Values estimated by a neural network

Q: What does ML-DFT (r2SCAN) give for Sn4InBa (Immm, no. 71)?
A: The predicted energy band gap is 0.00 eV.